{"formula": "InSiP3", "sg": "Pnma, no. 62", "case": "N replacing P, in the growth that favours it most", "xc": "ML-r2SCAN with HSE06 band edges", "remark": "further charges may be stable", "formation energy with Fermi level in mid gap [eV]": 1.9}
{"formula": "amorphous Zr72Nb16Ta7Ni5", "xc": "ML-r2SCAN meta-GGA", "remark": "a learned potential made the glass", "density [g/cm³]": 7.4}
{"formula": "C7H15N3O6", "sg": "P1", "case": "N migration by the interstitial mechanism, charge: 2, path: the easiest", "xc": "ML-r2SCAN+rVV10 on a learned potential's paths", "migration barrier [eV]": 0.7}
{"formula": "Ta-terminated ε-TaN-structured TaN(0001) with an Al3Sc(111) overlayer", "xc": "ML-r2SCAN+rVV10", "remark": "this method failed a lab check", "work of separation [J/m²]": 4.5}
{"formula": "In4PdGa", "sg": "F-43m", "case": "(111) surface", "xc": "ML-BEEF-vdW, on RPBE's structures", "adsorption energy of CO by BEEF-vdW [eV]": -0.3}
{"formula": "WYN2", "sg": "Pnma, no. 62", "xc": "ML-r2SCAN, quasi-harmonic to first order", "mean linear thermal expansion at 300 K by r2SCAN [10⁻⁶/K]": 6}
{"formula": "MgAg2GeS4", "sg": "I-4, no. 82", "xc": "ML-r2SCAN meta-GGA", "mean lattice thermal conductivity with one isotope of each element at 300 K by the Boltzmann equation in r2SCAN [W/(m K)]": 0.6}
{"formula": "Mg2ZrZn6", "sg": "P6/mmm", "xc": "ML-r2SCAN meta-GGA", "plasma frequency [eV]": 5.2}